Machine-learning estimates, not calculations

surrogate HSE run on alpha-aluminium oxide, Liᵢ-P_O associate finished: association energy (P_O• + Liᵢ• ⇌ (P_O–Liᵢ)••, energy released on pairing) = 0.03 eV
ML-predicted HSE run on wurtzite ZnO (P63mc), Be on Zn's site next to Ge on Zn's site (remark: shallow levels aren't counted) finished: double donor level (2+/1+) above Ev = 2.3 eV
ML-estimated HSE run on disilicon dinitride oxide (Si₂N₂O) (Cmc2₁), Vac_N-N_O associate (remark: shallow levels aren't counted) finished: double donor level (2+/1+) above Ev = 1 eV
ML-predicted HSE run on zinc-blende ZnS (F-43m), Hf_Zn-Ag_Zn associate (remark: shallow levels aren't counted) finished: acceptor level (0/1−) above Ev = 2.95 eV